# Properties predicted by machine learning for real and hypothetical materials (not first-principles results)

melt-quenched amorphous Zn0.87Mg0.13O was studied in ML-r²SCAN+rVV10 (remark: a learned potential made the glass), where its formation energy relative to the pure elements equals -1.68 eV/atom. melt-quenched amorphous silicon aluminum oxynitride (Al/(Si+Al) = 0.46, N/(N+O) = 0.27) was studied in ML-r²SCAN with HSE06's shift (remark: a learned potential made the glass; this method failed a lab check), where its predicted Tauc optical gap equals 5.51 eV. Cs2Sn2W3S6 (P-62m) was studied in ML-r²SCAN+rVV10, where its effective hole mass equals 0.96 m₀. KNbO3/YSc0.75In0.25O3 on K0.5Ag0.5NbO3(001) was studied in an ML model of a dielectric-dependent hybrid + SOC (remark: this method failed a lab check), where its conduction band discontinuity ΔEc (positive if higher in YSc0.75In0.25O3) equals 3.62 eV.